Estimated by a model fitted to DFT

monoclinic Sr2B2O5(100) on a zircon-type CaCrO4(110) substrate was studied in ML-estimated r2SCAN+rVV10, where its work per unit area to separate the interface into two free surfaces equals 0.65 J/m2. Within ML-estimated r2SCAN+rVV10, cubic LaMg(110) on a cubic Ir(111) substrate is found to have a work per unit area to separate the interface into two free surfaces of 4.01 J/m2. Within ML-estimated r2SCAN+rVV10, hcp Tl(0001) on a hexagonal Co(10-10) substrate is found to have a work per unit area to separate the interface into two free surfaces of 2.09 J/m2. Within ML-estimated r2SCAN+rVV10, fcc Al(111) on a cubic ScNiBi(110) substrate (remark: this method failed a lab check: work of separation) is found to have a work per unit area to separate the interface into two free surfaces of 1.83 J/m2. rhombohedral RbLaO2(10-14) on a rutile CoF2(100) substrate was studied in ML-estimated r2SCAN+rVV10, where its work per unit area to separate the interface into two free surfaces equals 0.61 J/m2. cubic ScPt3(111) on a cubic SrHg(110) substrate was studied in ML-estimated r2SCAN+rVV10, where its work per unit area to separate the interface into two free surfaces equals 2.4 J/m2. TaN(11-20) [P-6m2] on a rhombohedral As(0001) substrate was studied in ML-estimated r2SCAN+rVV10, where its work per unit area to separate the interface into two free surfaces equals 1.99 J/m2. B2 YAg(110) on a cubic HfRu(110) substrate was studied in ML-estimated r2SCAN+rVV10, where its work per unit area to separate the interface into two free surfaces equals 3.01 J/m2. tetragonal Ir3Si(001) on a tetragonal BaO2(110) substrate was studied in ML-estimated r2SCAN+rVV10 (remark: this method failed a lab check: work of separation), where its work per unit area to separate the interface into two free surfaces equals 1.13 J/m2. tetragonal Cu2HgSiTe4(110) on a half-Heusler NbFeSb(110) substrate was studied in ML-estimated r2SCAN+rVV10, where its work per unit area to separate the interface into two free surfaces equals 1.88 J/m2. hexagonal YGa2(10-11) on a tetragonal Ti5Se4(100) substrate was studied in ML-estimated r2SCAN+rVV10, where its work per unit area to separate the interface into two free surfaces equals 1.13 J/m2. Within ML-estimated r2SCAN+rVV10, Pnma Ni2Si(100) on P3221 SiO2(10-11) (remark: this method failed a lab check: work of separation) is found to have a work per unit area to separate the interface into two free surfaces of 1.98 J/m2.